Surrogate-model predictions

According to ML-estimated r2SCAN, vacancy-mediated niobium diffusion on the magnesium sublattice in magnesia (-2 charge state) has a migration barrier of 2.84 eV.

According to ML-HSE06, Mn migration by the interstitial mechanism in Al2O3 in R-3c (corundum, charge 0) has a migration barrier of 2.36 eV.

According to surrogate HSE06, Sb migration by the interstitial mechanism in C in Fd-3m (diamond-cubic, charge -1) has a migration barrier of 5.79 eV.

At the surrogate r2SCAN level, diffusion of interstitial bromine in hexagonal lanthanum(III) oxide (+1 charge state) shows a migration barrier of 1.17 eV.

According to estimated r2SCAN, Si migration by the vacancy mechanism in AlN in P63mc (wurtzite, on N's site, paired with a vacancy of N, charge 0) has a migration barrier of 4.97 eV.

At the ML-estimated HSE06 level, vacancy-mediated fluorine diffusion on the carbon sublattice in 3C-carborundum (+1 charge state) shows a migration barrier of 4.34 eV.

At the surrogate r2SCAN level, vacancy-mediated chromium diffusion on the ruthenium sublattice in ruthenium metal shows a migration barrier of 2.16 eV.

According to ML-estimated r2SCAN, diffusion of interstitial magnesium in ordered zinc blende Si0.5Ge0.5 (neutral) has a migration barrier of 1.29 eV.

At the ML-predicted r2SCAN level, vacancy-mediated strontium diffusion on the boron sublattice in zinc blende boron nitride (-4 charge state) shows a migration barrier of 3.64 eV.

According to ML-estimated r2SCAN, diffusion of interstitial bismuth in gallium(III) nitride (+5 charge state) has a migration barrier of 2.25 eV.

At the ML-estimated HSE06 level, diffusion of interstitial manganese in zinc(II) selenide (+2 charge state) shows a migration barrier of 0.62 eV.

According to ML-estimated r2SCAN, diffusion of interstitial tungsten in rhombohedral lanthanum aluminum oxide (+3 charge state) has a migration barrier of 2.16 eV.

According to ML-predicted r2SCAN, diffusion of interstitial palladium in rhombohedral yttrium oxide fluoride (neutral) has a migration barrier of 1.39 eV.

According to surrogate r2SCAN, Ru migration by the interstitial mechanism in AlAs in F-43m (zinc-blende, charge +1) has a migration barrier of 1 eV.

At the surrogate r2SCAN level, diffusion of interstitial beryllium in gallium(III) phosphide (neutral) shows a migration barrier of 0.85 eV.

According to surrogate r2SCAN, Zn migration by the interstitial mechanism in Si3N4 in P63/m (β-phase, charge +2) has a migration barrier of 0.03 eV.

According to surrogate HSE06, diffusion of interstitial sulfur in rutile stannic oxide (neutral) has a migration barrier of 0.72 eV.

According to estimated r2SCAN, diffusion of interstitial copper in zinc telluride (+2 charge state) has a migration barrier of 0.36 eV.

At the ML-predicted HSE06 level, vacancy-mediated yttrium diffusion on the cadmium sublattice in cadmium(II) telluride (-1 charge state) shows a migration barrier of 1.6 eV.

At the ML-estimated r2SCAN level, C migration by the interstitial mechanism in Si2N2O in Cmc21 (orthorhombic, charge -2) shows a migration barrier of 1.26 eV.

At the surrogate HSE06 level, Re migration by the vacancy mechanism in ZrO2 in P42/nmc (tetragonal, on Zr's site, paired with a vacancy of Zr, charge -1) shows a migration barrier of 3.51 eV.

At the ML-estimated r2SCAN level, vacancy-mediated carbon diffusion on the oxygen sublattice in monoclinic hafnium dioxide (-2 charge state) shows a migration barrier of 3.25 eV.

According to ML-r2SCAN, diffusion of interstitial arsenic in orthorhombic yttrium trifluoride (+5 charge state) has a migration barrier of 2.22 eV.

According to estimated r2SCAN, vacancy-mediated hafnium diffusion on the tantalum sublattice in WC-type tantalum mononitride has a migration barrier of 4.21 eV.

According to ML-predicted HSE06, Co migration by the interstitial mechanism in Sc2O3 in Ia-3 (bixbyite, charge +2) has a migration barrier of 1.46 eV.

At the ML-predicted r2SCAN level, diffusion of interstitial fluorine in anatase titania (-1 charge state) shows a migration barrier of 0.54 eV.

According to surrogate r2SCAN, vacancy-mediated gold diffusion on the iridium sublattice in iridium has a migration barrier of 2.43 eV.

According to ML-predicted r2SCAN, vacancy-mediated iron diffusion on the cobalt sublattice in fluorite-type cobalt disilicide has a migration barrier of 2.55 eV.

At the ML-r2SCAN level, H migration by the interstitial mechanism in SnO in P4/nmm (tetragonal, charge -1) shows a migration barrier of 0.57 eV.

At the ML-predicted r2SCAN level, diffusion of interstitial chromium in rutile germanium oxide (neutral) shows a migration barrier of 1.13 eV.

According to estimated r2SCAN, diffusion of interstitial titanium in ordered crystalline indium gallium zinc oxide (+2 charge state) has a migration barrier of 1.1 eV.

According to ML-predicted r2SCAN, vacancy-mediated hafnium diffusion on the aluminum sublattice in aluminium has a migration barrier of 1.64 eV.